Machine-learning estimates for materials that may not exist (not calculations).

Compound; Symmetry; System; Theory; Remark; Trap level Et − Ev (0/-) [eV]
Ag2CoV2S6 (silver cobalt vanadium sulfide); R3, #146; Co monovacancy (v_Co); ML-r2SCAN with HSE06 band edges; further charges may be stable; 0.44